A fitted model's guesses for materials that may not exist (not first-principles results):

Task: estimate the ML-r2SCAN+rVV10 result for AgY2SbTe2 (space group Cmc21, orthorhombic).
Answer: shear modulus 26.4 GPa

Task: estimate the ML-r2SCAN with HSE06's shift result for amorphous Zr89Al9La2 oxide (remark: a learned potential made the glass; this method failed a lab check).
Answer: estimated Tauc gap 5.13 eV

Q: What does ML-r2SCAN+rVV10 give for amorphous (B2O3)0.351(BaO)0.649 (remark: a learned potential made the glass)?
A: The formation energy is -2.95 eV/atom.

Task: estimate the ML-r2SCAN result for amorphous Hf71Ba14Si10Ga5 oxide (remark: a learned potential made the glass).
Answer: static dielectric constant 15.5

Q: What does ML-r2SCAN+rVV10 with HSE06 band edges give for the Ni3B (010)/CaMg2Bi2 (0001) contact (remark: this method failed a lab check)?
A: The electron barrier is 0.56 eV.

Task: estimate the ML-r2SCAN result for CaLuO(BO3) (space group Pnma, orthorhombic).
Answer: static dielectric constant 10.1

Q: What does ML-r2SCAN+rVV10 give for the Ru (0001)/ML InSe contact?
A: The unrelaxed work of separation is 1.46 J/m².

Task: estimate the ML-r2SCAN+rVV10 result for AgMg2ScS4 (space group P31, trigonal).
Answer: formation energy -1.50 eV/atom

Q: What does ML-r2SCAN+rVV10 give for the Ta2Se/ML GaSe contact?
A: The unrelaxed work of separation is 0.28 J/m².

Task: estimate the ML-r2SCAN+rVV10 result for C13H18N6O (space group P-1).
Answer: hole mass 9.3 m_e

Q: What does ML-r2SCAN+rVV10 give for a film of FeAl3Si2 (001) on Y3Ge5 (001) (remark: this method failed a lab check)?
A: The work of separation is 2.42 J/m².

Task: estimate the ML-r2SCAN result for GaLu on amorphous ZrO2 with 4.5 O/nm² between them (remark: a learned potential made the glass; this method failed a lab check).
Answer: effective work function 3.52 eV

Task: estimate the ML-r2SCAN with hybrid band edges result for amorphous Si0.6Dy0.4O1.54N0.17 on Si (remark: a learned potential made the glass; this method failed a lab check; 4f levels left out).
Answer: electron barrier 2.13 eV

Task: estimate the ML-r2SCAN result for a (001) slab of LiEu2Hg (space group P4/mmm, tetragonal).
Answer: adsorption energy of CH3 by r2SCAN 0.25 eV

Q: What does ML-r2SCAN give for Sc12FeCoAg4 (space group Amm2, orthorhombic)?
A: The estimated band gap is 0.00 eV.

Task: estimate the ML-HSE06 result for TeCl2 (space group P212121, orthorhombic).
Answer: estimated band gap 2.04 eV

Task: estimate the ML-r2SCAN result for Mg2Sn3O8 (space group P4332, cubic).
Answer: shear modulus 51 GPa

Q: What does ML-r2SCAN give for the amorphous SiO2–PtNi interface (remark: a learned potential made the glass; this method failed a lab check)?
A: The effective work function is 4.79 eV.

Q: What does ML-r2SCAN+rVV10 give for a film of SnNb2O6 (100) on FeP2 (001) (remark: this method failed a lab check)?
A: The work of separation is 0.94 J/m².

Q: What does ML-r2SCAN give for Ba3LaIrO6 (space group P3, trigonal)?
A: The hole mass is 7.4 m_e.

Q: What does an ML model of the study of a defect (r2SCAN, against HSE06's band edges) give for an interstitial carbon atom in Ba2Y2O5 (space group C2/m, monoclinic) (remark: further charges may be stable)?
A: The defect's formation energy in mid-gap, under the growth that favours it is 3.30 eV.

Task: estimate the ML-r2SCAN result for the (10-11) surface of SnZn (space group P63/mmc).
Answer: surface energy 0.54 J/m2

Task: estimate the ML-HSE06 result for Sr3Te2S (space group P6/mmm).
Answer: estimated band gap 2.38 eV

Task: estimate the ML-r2SCAN result for NdCuMnTe3 (space group Cmcm, orthorhombic).
Answer: shear modulus 17.0 GPa